formula	functional	remark	work of separation [J/m²]
cubic InP(110)/cubic Co3O4(100)	ML-r2SCAN+rVV10	this method failed a lab check	1.93
I4/mcm Ta2Ni(211) on P-3m1 Ag2BaS2(0001)	ML-r2SCAN+rVV10	this method failed a lab check	2.42